ML estimates for known or invented materials.

crystal  space group  functional  result
orthorhombic CaTi3Fe3SnSbC  Cmcm  ML-r²SCAN  plasma frequency 1.85 eV
cubic BaCa2F  Fd-3m  ML-r2SCAN+rVV10, from the Fermi surface  mean plasma frequency 1.84 eV
monoclinic U2Ta20Cu3C5  Cm  ML-r²SCAN  plasma frequency 1.82 eV
tetragonal SrGa2FeNi3  P4/mmm  ML-r²SCAN  plasma frequency 3.34 eV
rhombohedral La3Ni8Zn  R3m  ML-r²SCAN  plasma frequency 2.23 eV
tetragonal TaRePt6Rh2  I-4m2  ML-r²SCAN  plasma frequency 3.90 eV
tetragonal Hf4Al3Fe7Mo3Ir  P4/mmm  ML-r²SCAN  plasma frequency 2.14 eV
monoclinic Zr4ZnSn  C2/m  ML-r²SCAN  plasma frequency 3.31 eV
orthorhombic Sr2NiIr2  Immm  ML-r²SCAN  plasma frequency 4.49 eV
tetragonal Mg3Ag12Rh  P4/mmm  ML-r²SCAN  plasma frequency 5.90 eV
ScRh2AlSi2  P-3m1  ML-r²SCAN  plasma frequency 5.36 eV
HfNbN  Pnma  ML-r²SCAN  plasma frequency 3.53 eV